Estimated by a model fitted to DFT

* tetragonal CuAl2(101) with an orthorhombic TiSi(210) overlayer: estimated r²SCAN+rVV10 ideal work of separation 2.49 J m⁻²
* In(101) on KBr(001) (rock salt structure): estimated r²SCAN+rVV10 (remark: this method failed a lab check: a work of adhesion's change between two substrates) ideal work of separation 0.26 J m⁻²
* I-42d ZnSnP2(100) on Ia-3 Pr2O3(100): estimated r²SCAN+rVV10 ideal work of separation 1.17 J m⁻²
* orthorhombic Ti9Se2(010) with a hexagonal LaZn5(10-10) overlayer: estimated r²SCAN+rVV10 ideal work of separation 2.03 J m⁻²
* trigonal HfSe2(0001) with an orthorhombic LaRh(001) overlayer: estimated r²SCAN+rVV10 (remark: this method failed a lab check: work of separation) ideal work of separation 1.09 J m⁻²
* Fd-3m LaRh2(110) on Fm-3m HfB12(110): estimated r²SCAN+rVV10 ideal work of separation 4.64 J m⁻²
* tetragonal Pt3Ge(112) with a hexagonal Ti(0001) overlayer: estimated r²SCAN+rVV10 ideal work of separation 5.21 J m⁻²
* P6/mmm NdGa2(10-11) on Fm-3m HfO2(110): estimated r²SCAN+rVV10 (remark: this method failed a lab check: work of separation) ideal work of separation 1.46 J m⁻²
* trigonal SiO2(10-10) with a tetragonal Ta5Si3(101) overlayer: estimated r²SCAN+rVV10 (remark: this method failed a lab check: work of separation) ideal work of separation 3.26 J m⁻²
* fcc Ni(111) with an orthorhombic Pd3S(111) overlayer: estimated r²SCAN+rVV10 ideal work of separation 3.1 J m⁻²
* TaN(10-10) (P-6m2) with an orthorhombic Cr3C2(100) overlayer: estimated r²SCAN+rVV10 ideal work of separation 3.69 J m⁻²
* cubic FeNi3(100) with a monoclinic TiO(001) overlayer: estimated r²SCAN+rVV10 ideal work of separation 3.54 J m⁻²
* cubic Mo3Ga(110) with a β-Mn-type Mo3Al2C(100) overlayer: estimated r²SCAN+rVV10 ideal work of separation 5 J m⁻²
* rhombohedral NaScO2(10-14) with a cubic GaN(100) overlayer: estimated r²SCAN+rVV10 ideal work of separation 1.54 J m⁻²
* orthorhombic KO(010) with an orthorhombic PbCl2(100) overlayer: estimated r²SCAN+rVV10 ideal work of separation 0.27 J m⁻²
* cubic GaAs(111)B with a trigonal CaCd2Sb2(0001) overlayer: estimated r²SCAN+rVV10 ideal work of separation 1.13 J m⁻²
* Fm-3m NdSe(100) on I4/mcm W2B(101): estimated r²SCAN+rVV10 ideal work of separation 2.32 J m⁻²
* MoSi2-type TaNi2(001) with an orthorhombic Pt2Ge3(201) overlayer: estimated r²SCAN+rVV10 ideal work of separation 3.48 J m⁻²
* Pna21 MgSiN2(010) on 4H SiC(11-20): estimated r²SCAN+rVV10 ideal work of separation 4.17 J m⁻²
* C15 YNi2(111) with a tetragonal PdHg(110) overlayer: estimated r²SCAN+rVV10 ideal work of separation 2.83 J m⁻²
* tetragonal FeNi(001) with an orthorhombic Nb2C(011) overlayer: estimated r²SCAN+rVV10 ideal work of separation 3.74 J m⁻²
* R-3m Ti5Al2C3(0001) on Fm-3m PtSn2(111): estimated r²SCAN+rVV10 ideal work of separation 2.81 J m⁻²
* cubic La(111) with a bcc W(111) overlayer: estimated r²SCAN+rVV10 ideal work of separation 3.63 J m⁻²
* Fm-3m Rh(100) on I-4 Cu2ZnSnS4(001): estimated r²SCAN+rVV10 (remark: this method failed a lab check: work of separation) ideal work of separation 2.19 J m⁻²